Surrogate-model predictions

4H-SiC (P6₃mc), C-site N next to Si-site S (N_C–S_Si) by ML-estimated HSE → association energy for (N_C-S_Si) (q = -1) from N_C (q = +1) + S_Si (q = 0) + 2 e⁻ (positive = bound) 1.7 eV
diamond cubic Si (Fd-3m), Sc on Si's site next to Ti on Si's site by ML-predicted HSE → association energy for neutral defects (positive = bound) 0.52 eV